TlSbSe(0 2 1) surface [Pnma, #62]; ML-r2SCAN+rVV10; E_vac − E_VBM 4.53 eV
La5YBi6 [C2/m]; ML-r2SCAN+rVV10; compression modulus 54 GPa